Surrogate-model predictions

Pnnm PtGe2(110) on Pm-3m LaCd(100) by ML-r²SCAN+rVV10 -> work of separation 3 J/m²
TbMg (111) covered by CoSn2 (110) by ML-r²SCAN+rVV10 -> work of separation 3 J/m²
film of Ca (111) on SiC (11−20) (4H structure) by ML-r²SCAN+rVV10 (remark: this method failed its lab check) -> work of separation 2.5 J/m²
Nb4N5 (100) covered by Ti4O5 (001) by ML-r²SCAN+rVV10 -> work of separation 2.4 J/m²
TaN (10-10) [P-6m2] covered by Ca (111) by ML-r²SCAN+rVV10 -> work of separation 2.2 J/m²
P42/mnm RuO2(100) on Pnma Sb2S3(101) by ML-r²SCAN+rVV10 (remark: this method failed a lab check: work of separation) -> work of separation 0.7 J/m²
P-3m1 Co2AlSi2(0001) on P-6m2 WC(10-10) by ML-r²SCAN+rVV10 -> work of separation 3.4 J/m²
Pnma ScAlO3(110) on P3121 BeF2(10-10) by ML-r²SCAN+rVV10 -> work of separation 2 J/m²
Hf (0001) covered by ScPt3 (100) by ML-r²SCAN+rVV10 -> work of separation 6 J/m²
KMgH3 (110) covered by Sr2In2O5 (100) by ML-r²SCAN+rVV10 -> work of separation 2.1 J/m²
Ni2B (101) covered by Ru5Si3 (010) by ML-r²SCAN+rVV10 -> work of separation 4.2 J/m²
TlAgTe (001) covered by Si2N2O (010) by ML-r²SCAN+rVV10 -> work of separation 1.1 J/m²
Sb2S3 (101) covered by Ta2C (10-10) by ML-r²SCAN+rVV10 (remark: this method failed a lab check: work of separation) -> work of separation 3.7 J/m²
TiC (100) covered by YGe (010) by ML-r²SCAN+rVV10 -> work of separation 1.9 J/m²
P-62m Pd2Si(0001) on P63/mmc Hf3Al3C5(0001) by ML-r²SCAN+rVV10 -> work of separation 3.2 J/m²
SrCl2 (110) covered by HfGeTe4 (010) by ML-r²SCAN+rVV10 -> work of separation 0.2 J/m²
InN (10-10) covered by B13C2 (01-12) by ML-r²SCAN+rVV10 (remark: this method failed a lab check: work of separation) -> work of separation 3.1 J/m²
TaB (010) covered by TaO2 (100) by ML-r²SCAN+rVV10 -> work of separation 3.1 J/m²
Dy2O2Te (101) covered by Pt2Si3 (0001) by ML-r²SCAN+rVV10 (remark: this method failed a lab check: work of separation) -> work of separation 1.7 J/m²
NaCl (110) covered by cubic ZnS (110) by ML-r²SCAN+rVV10 -> work of separation 0.8 J/m²
tetragonal BaTiO3 (100) covered by LaCuOS (102) by ML-r²SCAN+rVV10 -> work of separation 1.6 J/m²
Pnma ZrPtGe(100) on R-3m Ti5Al2C3(0001) by ML-r²SCAN+rVV10 -> work of separation 4.1 J/m²
RbTmO2 (0001) covered by CrI3 (0001) by ML-r²SCAN+rVV10 -> work of separation 0.3 J/m²
P63/mmc Ti3SiC2(0001) on Fm-3m CeO2(110) by ML-r²SCAN+rVV10 (remark: this method failed a lab check: work of separation) -> work of separation 3.4 J/m²
HfRu (100) covered by TiIr3 (110) by ML-r²SCAN+rVV10 -> work of separation 5.7 J/m²
I-42d CuAlSe2(110) on Fm-3m Na2O(110) by ML-r²SCAN+rVV10 -> work of separation 1.7 J/m²
film of Rh (111) on MoSi2 (101) (molybdenum disilicide structure) by ML-r²SCAN+rVV10 (remark: this method has passed no lab check, and failed one on pairs that react) -> work of separation 4.7 J/m²
Y2C (0001) covered by NbIr (101) by ML-r²SCAN+rVV10 -> work of separation 3.2 J/m²
PrBr3 (10-11) covered by Ta2B (001) by ML-r²SCAN+rVV10 (remark: this method failed a lab check: work of separation) -> work of separation 1.1 J/m²
KGa3 (112) covered by Ca4Al6O13 (100) by ML-r²SCAN+rVV10 -> work of separation 0.8 J/m²
NiGe (101) covered by Pd7Se4 (100) by ML-r²SCAN+rVV10 -> work of separation 2.5 J/m²
Ta2Te3 (20-1) covered by Ta4AlC3 (0001) by ML-r²SCAN+rVV10 -> work of separation 1.6 J/m²